* amorphous silicon aluminum scandium oxide (Al/(Si+Al+Sc) = 0.17, Sc/(Si+Al+Sc) = 0.09): ML-DFT (r2SCAN) (remark: a learned potential made the glass) form. energy -3.00 eV per atom
* amorphous silicon tantalum titanium oxide (Ta/(Si+Ta+Ti) = 0.29, Ti/(Si+Ta+Ti) = 0.05): ML-DFT (r2SCAN) (remark: a learned potential made the glass) form. energy -2.94 eV per atom
* amorphous Te-S-Ge-Ga-Se (30 at.% S, 19 at.% Ge, 8 at.% Ga and 6 at.% Se, balance Te): ML-r²SCAN+D3 (remark: a learned potential made the glass) form. energy -0.18 eV per atom
* amorphous S-As-Te-Sb (30 at.% As, 25 at.% Te and 9 at.% Sb, balance S): ML-r²SCAN+D3 (remark: a learned potential made the glass) form. energy -0.01 eV per atom
* amorphous Se-Te-Ge (40 at.% Te and 19 at.% Ge, balance Se): ML-r²SCAN+D3 (remark: a learned potential made the glass) form. energy -0.03 eV per atom
* amorphous SeS$_3$: ML-r²SCAN+D3 (remark: a learned potential made the glass) form. energy 0.04 eV per atom
* amorphous Sb37Ge17Se46: ML-r²SCAN+D3 (remark: a learned potential made the glass) form. energy -0.10 eV per atom
* amorphous Te-Ge-Si (15 at.% Ge and 4 at.% Si, balance Te): ML-r²SCAN+D3 (remark: a learned potential made the glass) form. energy 0.08 eV per atom
* amorphous SiAlScON (28.4 at.% Si, 6.7 at.% Al, 2.2 at.% Sc, 47.6 at.% O and 15 at.% N): ML-DFT (r2SCAN) (remark: a learned potential made the glass) form. energy -2.47 eV per atom
* amorphous SiSrON (23 at.% Si, 19.6 at.% Sr, 41.4 at.% O and 16.1 at.% N): ML-DFT (r2SCAN) (remark: a learned potential made the glass) form. energy -2.58 eV per atom
* amorphous Cu90La10 oxide: ML-DFT (r2SCAN) (remark: a learned potential made the glass) form. energy -1.72 eV per atom
* amorphous silicon strontium oxide (Sr/(Si+Sr) = 0.26): ML-DFT (r2SCAN) (remark: a learned potential made the glass) form. energy -3.03 eV per atom